## Zr2Si–InP(001) interface
ML-r²SCAN results
interfacial energy γ: -0.2 J/m^2

## V3Sb on AlN(000-1)
ML-r²SCAN results
interfacial energy γ: 2.3 J/m^2

## Pd2Ga–GaAs(110) interface
ML-r²SCAN results
interfacial energy γ: 0.9 J/m^2

## W5Si3–Si(110) interface
ML-r²SCAN results
interfacial energy γ: 1.4 J/m^2

## V3Pd–AlGaAs2(110) interface
ML-r²SCAN results
interfacial energy γ: 0.8 J/m^2

## Sc3CoC4–CdSe(0001) interface
ML-r²SCAN results
interfacial energy γ: -1.3 J/m^2

## NbSi2–CdS(0001) interface
ML-r²SCAN results
interfacial energy γ: 1.2 J/m^2

## WSi2–CdS(10-10) interface
ML-r²SCAN results
interfacial energy γ: 1.9 J/m^2

## Nb5Te4–CdTe(110) interface
ML-r²SCAN results
interfacial energy γ: 0.5 J/m^2

## Mo3Si–AlAs(110) interface
ML-r²SCAN results
interfacial energy γ: 1.7 J/m^2

## Ti2Cu3–Ge(001) interface
ML-r²SCAN results
interfacial energy γ: -0.3 J/m^2

## Y2C–AlGaAs2(001) interface
ML-r²SCAN results
interfacial energy γ: -1.5 J/m^2

## Nb3Pb–Ga2AsSb(001) interface
ML-r²SCAN results
interfacial energy γ: 0.4 J/m^2

## YNi3–InAlAs2(110) interface
ML-r²SCAN results
interfacial energy γ: -0.1 J/m^2

## TiH2–ZnO(0001) interface
ML-r²SCAN results
interfacial energy γ: -3.2 J/m^2

## RuO2–InGaP2(001) interface
ML-r²SCAN results
interfacial energy γ: -2.0 J/m^2